Approximate values from a learned model for known or invented materials (not simulated directly)

We ran ML-HSE06 with spin–orbit coupling on In0.1875Ga0.8125As0.9375P0.0625/GaAs0.375P0.625 on GaAs(001) (remark: this method failed a lab check) and found that its hole barrier from the first layer into the second is 0.22 eV.
We ran ML-HSE06 with spin–orbit coupling on the Ga0.9375In0.0625Sb/GaAs interface, strained to InP (001) (remark: this method failed a lab check) and found that its hole barrier from the first layer into the second is 0.70 eV.
We ran ML-HSE06 with spin–orbit coupling on the Ga0.5625In0.4375As/In0.0625Al0.1875Ga0.75As interface, strained to In0.25Ga0.75As (001) (remark: this method failed a lab check) and found that its hole barrier from the first layer into the second is 0.12 eV.
When the Ge/Ga0.9375Al0.0625As interface, strained to Si0.875Ge0.125 (110) is calculated with ML-HSE06 with spin–orbit coupling (remark: this method failed a lab check), the hole barrier from the first layer into the second is 0.64 eV.
When In0.125Al0.875As0.0625Sb0.9375/In0.125Ga0.875Sb on GaSb(110) is calculated with ML-HSE06 with spin–orbit coupling (remark: this method failed a lab check), the hole barrier from the first layer into the second is -0.41 eV.
When InAs0.25P0.75/In0.5Al0.5As on In0.012Al0.988As(110) is calculated with ML-HSE06 with spin–orbit coupling (remark: this method failed a lab check), the hole barrier from the first layer into the second is 0.02 eV.
When the GaSb/In0.6875Al0.3125As0.375Sb0.625 interface, strained to InP (110) is calculated with ML-HSE06 with spin–orbit coupling (remark: this method failed a lab check), the hole barrier from the first layer into the second is 0.22 eV.
When the In0.6875Ga0.3125As0.25P0.75/AlP0.75As0.25 interface, strained to GaAs (001) is calculated with ML-HSE06 with spin–orbit coupling (remark: this method failed a lab check), the hole barrier from the first layer into the second is 0.57 eV.
We ran ML-HSE06 with spin–orbit coupling on the Ga0.5625In0.4375As/In0.0625Al0.5625Ga0.375As interface, strained to In0.5Al0.5As (001) (remark: this method failed a lab check) and found that its hole barrier from the first layer into the second is 0.17 eV.
We ran ML-HSE06 with spin–orbit coupling on the Si/Si0.40625Ge0.53125Sn0.0625 interface, strained to Si0.25Ge0.75 (001) (remark: this method failed a lab check) and found that its hole barrier from the first layer into the second is -0.38 eV.
When the Sn0.03125Si0.96875/Ge0.0625Si0.9375 interface, strained to Ge (110) is calculated with ML-HSE06 with spin–orbit coupling (remark: this method failed a lab check), the hole barrier from the first layer into the second is 0.01 eV.
We ran ML-HSE06 with spin–orbit coupling on the AlSb0.9375As0.0625/AlSb0.75As0.25 interface, strained to In0.125Al0.875Sb (001) (remark: this method failed a lab check) and found that its hole barrier from the first layer into the second is 0.01 eV.
When the InAs/In0.625Ga0.375As0.5625Sb0.4375 interface, strained to Zn0.1875Mg0.8125S (110) is calculated with ML-HSE06 with spin–orbit coupling (remark: this method failed a lab check), the hole barrier from the first layer into the second is -0.43 eV.
When the Ga0.6875Al0.3125Sb/Zn0.4375Hg0.5625Se interface, strained to GaAs (110) is calculated with ML-HSE06 with spin–orbit coupling (remark: this method failed a lab check), the hole barrier from the first layer into the second is 1.18 eV.
We ran ML-HSE06 with spin–orbit coupling on the Al0.75Ga0.25As0.5625P0.4375/Al0.75In0.25P interface, strained to InAs (110) (remark: this method failed a lab check) and found that its hole barrier from the first layer into the second is 0.21 eV.
We ran ML-HSE06 with spin–orbit coupling on AlAs/In0.0625Al0.9375As on InP0.5625Sb0.4375(110) (remark: this method failed a lab check) and found that its hole barrier from the first layer into the second is -0.02 eV.
When the Ga0.625In0.375Sb/Al0.9375In0.0625Sb interface, strained to GaSb (001) is calculated with ML-HSE06 with spin–orbit coupling (remark: this method failed a lab check), the hole barrier from the first layer into the second is 0.51 eV.
When the Ge0.96875Si0.03125/Al interface, strained to Ge (001) is calculated with ML-HSE06 with spin–orbit coupling (remark: this method failed a lab check), the hole barrier from the first layer into the second is 0.84 eV.
We ran ML-HSE06 with spin–orbit coupling on GaAs0.9375Sb0.0625/AlAs on In0.6875Ga0.3125P(001) (remark: this method failed a lab check) and found that its hole barrier from the first layer into the second is 0.65 eV.
When GaAs0.8125Sb0.1875/AlAs0.6875P0.0625Sb0.25 on GaAs(001) is calculated with ML-HSE06 with spin–orbit coupling (remark: this method failed a lab check), the hole barrier from the first layer into the second is 0.41 eV.
We ran ML-HSE06 with spin–orbit coupling on the Ga0.3125Al0.6875P/AlSb0.0625As0.9375 interface, strained to GaAs (110) (remark: this method failed a lab check) and found that its hole barrier from the first layer into the second is -0.36 eV.
We ran ML-HSE06 with spin–orbit coupling on the ZnTe/ZnTe0.75S0.25 interface, strained to InP (110) (remark: this method failed a lab check) and found that its hole barrier from the first layer into the second is 0.34 eV.
When the ZnTe0.8125S0.1875/Ga0.25In0.75P interface, strained to GaSb (110) is calculated with ML-HSE06 with spin–orbit coupling (remark: this method failed a lab check), the hole barrier from the first layer into the second is 0.03 eV.
When In0.25Ga0.75As/Hg0.4375Zn0.25Cd0.125Mg0.1875Se on InP(001) is calculated with ML-HSE06 with spin–orbit coupling (remark: this method failed a lab check), the hole barrier from the first layer into the second is 0.66 eV.
We ran ML-HSE06 with spin–orbit coupling on the InAs/AlSb0.3125As0.6875 interface, strained to In0.75Al0.25As (001) (remark: this method failed a lab check) and found that its hole barrier from the first layer into the second is 0.13 eV.
We ran ML-HSE06 with spin–orbit coupling on the Al0.125Ga0.875As0.375Sb0.625/In0.6875Al0.125Ga0.1875As interface, strained to In0.375Al0.625As (001) (remark: this method failed a lab check) and found that its hole barrier from the first layer into the second is 0.51 eV.
We ran ML-HSE06 with spin–orbit coupling on the Ge0.03125Si0.96875/Ge0.21875Si0.78125 interface, strained to Si0.03125Ge0.96875 (001) (remark: this method failed a lab check) and found that its hole barrier from the first layer into the second is -0.08 eV.
When the In0.375Ga0.625As0.875Sb0.125/GaSb0.6875As0.3125 interface, strained to InP (001) is calculated with ML-HSE06 with spin–orbit coupling (remark: this method failed a lab check), the hole barrier from the first layer into the second is -0.40 eV.
When GaAs0.25Sb0.75/MgSe0.625Te0.375 on GaAs0.5Sb0.5(001) is calculated with ML-HSE06 with spin–orbit coupling (remark: this method failed a lab check), the hole barrier from the first layer into the second is 1.61 eV.
When the ZnSe/AlSb0.75As0.25 interface, strained to GaAs (001) is calculated with ML-HSE06 with spin–orbit coupling (remark: this method failed a lab check), the hole barrier from the first layer into the second is -1.54 eV.
When the GaSb0.0625As0.9375/Ge0.9375Si0.0625 interface, strained to InP (001) is calculated with ML-HSE06 with spin–orbit coupling (remark: this method failed a lab check), the hole barrier from the first layer into the second is -0.41 eV.
We ran ML-HSE06 with spin–orbit coupling on the GaSb0.4375As0.5625/Ga0.125In0.875P interface, strained to InP (001) (remark: this method failed a lab check) and found that its hole barrier from the first layer into the second is 0.75 eV.